{"compound": "a-Sc2Ti2S7 gate dielectric on 1L MoS2", "method": "ML-r²SCAN with hybrid band edges", "remark": "a learned potential made the glass; this method failed a lab check", "conduction band step from MoS2 to Sc2Ti2S7 [eV]": 0.72}
{"compound": "amorphous La0.9Lu0.1O0.91N0.39 on Ge", "method": "ML-r²SCAN with hybrid band edges", "remark": "a learned potential made the glass; this method failed a lab check", "conduction band step from Ge to La0.9Lu0.1O0.91N0.39 [eV]": 1.46}
{"compound": "a-Hf2Sc2O7 gate dielectric on 4H-SiC", "method": "ML-r²SCAN with hybrid band edges", "remark": "a learned potential made the glass; this method failed a lab check", "conduction band step from 4H-SiC to Hf2Sc2O7 [eV]": 0.73}
{"compound": "a-Y0.6Zr0.4O1.7 gate dielectric on InAlAs2", "method": "ML-r²SCAN with hybrid band edges", "remark": "a learned potential made the glass; this method failed a lab check", "conduction band step from InAlAs2 to Y0.6Zr0.4O1.7 [eV]": 1.68}
{"compound": "amorphous Ga0.6Hf0.4O1.7 on 4H-SiC", "method": "ML-r²SCAN with hybrid band edges", "remark": "a learned potential made the glass; this method failed a lab check", "conduction band step from 4H-SiC to Ga0.6Hf0.4O1.7 [eV]": -0.08}
{"compound": "a-Dy0.7B0.3O0.91N0.39 gate dielectric on GaN", "method": "ML-r²SCAN with hybrid band edges", "remark": "a learned potential made the glass; this method failed a lab check; 4f levels left out", "conduction band step from GaN to Dy0.7B0.3O0.91N0.39 [eV]": 1.55}
{"compound": "a-Tb0.8Si0.2O1.37N0.15 gate dielectric on 4H-SiC", "method": "ML-r²SCAN with hybrid band edges", "remark": "a learned potential made the glass; this method failed a lab check; 4f levels left out", "conduction band step from 4H-SiC to Tb0.8Si0.2O1.37N0.15 [eV]": 0.61}
{"compound": "a-Sc0.7La0.3O1.5 gate dielectric on Si", "method": "ML-r²SCAN with hybrid band edges", "remark": "a learned potential made the glass; this method failed a lab check", "conduction band step from Si to Sc0.7La0.3O1.5 [eV]": 1.74}
{"compound": "amorphous Ca0.6Be0.4O1 on GaN", "method": "ML-r²SCAN with hybrid band edges", "remark": "a learned potential made the glass; this method failed a lab check", "conduction band step from GaN to Ca0.6Be0.4O1 [eV]": 1.53}
{"compound": "a-Zn0.8Ti0.2O1.2 gate dielectric on 4H-SiC", "method": "ML-r²SCAN with hybrid band edges", "remark": "a learned potential made the glass; this method failed a lab check", "conduction band step from 4H-SiC to Zn0.8Ti0.2O1.2 [eV]": -1.15}
{"compound": "a-Ho0.6Ti0.4O1.7 gate dielectric on Si", "method": "ML-r²SCAN with hybrid band edges", "remark": "a learned potential made the glass; this method failed a lab check; 4f levels left out", "conduction band step from Si to Ho0.6Ti0.4O1.7 [eV]": 1.03}
{"compound": "a-B2Ca2O5 gate dielectric on InAlAs2", "method": "ML-r²SCAN with hybrid band edges", "remark": "a learned potential made the glass; this method failed a lab check", "conduction band step from InAlAs2 to B2Ca2O5 [eV]": 2.39}